Estimated by a model fitted to DFT

According to ML-predicted HSE06, sulfur incorporated on the nitrogen sublattice complexed with a nitrogen vacancy in wurtzite GaN [P63mc] has a binding energy (positive if they attract) (between neutral defects) of 1.04 eV. According to surrogate HSE06, manganese incorporated on the indium sublattice complexed with antimony incorporated on the indium sublattice in cubic In2O3 has a binding energy (positive if they attract) (between neutral defects) of 0.16 eV.